Estimates from a network trained on simulations (not first-principles results):

formula  space group  case  method  remark  result
La2O3  Pbcn  interstitial O, in the growth that favours it most  ML-r2SCAN with HSE06 band edges  further charges may be stable  E_form at the VBM (q = -1) 3.54 eV
trimagnesium diantimonide  C2/m  -  ML-r2SCAN+rVV10  -  mean phonon frequency 157 cm-1
Hf2Pd3Pt  P4mm  -  ML-r2SCAN meta-GGA  -  Poisson's ratio 0.377
NiPt7Bi2Sb2  I4/mmm  -  ML-r2SCAN meta-GGA  -  average interband contribution to Im(ε) in the 800–2500 nm range 54.6
Ba5Gd3Ag3O11  Cc  T/K = 300  ML-r2SCAN meta-GGA  -  Λ_median of heat-carrying phonons 19.3 nm
Bi3TiTaO9  P2_1  -  ML-r2SCAN meta-GGA  -  intensity of the strongest infrared line 2182 km/mol
La18Mn3BiSb56  P-3m1  -  ML-r2SCAN+rVV10  -  magnetization M 0.000 μB/atom
K2InBiO4  I-4  -  ML-r2SCAN with spin–orbit coupling  -  valence-band spin splitting 4.15 meV
YbCuGa  P-62m  -  ML-r2SCAN meta-GGA  -  Pugh's ductility index (B/G) 2.18
Ba2ZrO4  I4/mmm  Na substitutional on Ba  ML-r2SCAN, against HSE06's band edges  -  trap depth of the deepest defect level, relative to the nearest band edge 0.83 eV
Ba3TiO5  P4/mmm  -  ML-r2SCAN shifted to the HSE06 gap with spin–orbit coupling  -  refractive index n (λ → ∞) 1.96
Ti4ZnAlC2  P-6m2  -  ML-r2SCAN meta-GGA  -  ħω_p (max) 4.42 eV
MgIn2Te2S2  I-42m  T/K = 300  ML-r2SCAN+rVV10  -  v_median of heat-carrying phonons 1.72 km/s
lanthanum trifluoride  P6_3/m  Zr substitutional on La  ML-HSE06 hybrid DFT  further charges may be stable  (0/-1) level's depth below the conduction band minimum 1.32 eV
SrBi3CuS6  Pmc2_1  S on the Bi site, at the defect's most favorable μ limit  ML-r2SCAN+rVV10 with HSE06 band edges  further charges may be stable  E_form at the VBM (q = 0) 1.71 eV
Cs4P3OsO11  Cmcm  -  ML-r2SCAN shifted to the HSE06 gap  -  refractive index for 589 nm light polarised parallel to the c-axis 1.69
ErTeMo2S5  C2  at 300 K  ML-r2SCAN+rVV10  -  upper cut-off frequency enclosing 90% of the integrated spectral thermal conductivity κ(ω) 107 cm-1
Ti19Se12  C2/m  -  ML-r2SCAN meta-GGA  -  Ranganathan–Ostoja-Starzewski anisotropy index 0.49
LaMg4Sn23Pd5  I4_1/amd  -  ML-r2SCAN meta-GGA  -  ω_p,min 2.57 eV
ZrRuSi  Pnma  -  ML-r2SCAN meta-GGA  -  largest gap in the phonon spectrum 65 cm-1
Au3Ir2Ga3  Cmcm  -  ML-r2SCAN meta-GGA  -  intensity reflection coefficient at 450 nm 48.5 %
silver gallium germanium sulfide  I-4  -  ML-r2SCAN meta-GGA  -  hole–LO-phonon Fröhlich coupling α_h 1.52
BaK2Hg2O4  P-1  -  ML-r2SCAN meta-GGA  -  vib. free energy (600 K) -157 meV/atom
InAl3P4  P-43m  vanadium substitutional on In, at the defect's most favorable μ limit  ML-r2SCAN with HSE06 band edges  further charges may be stable  E_form at the VBM (q = +2) 1.44 eV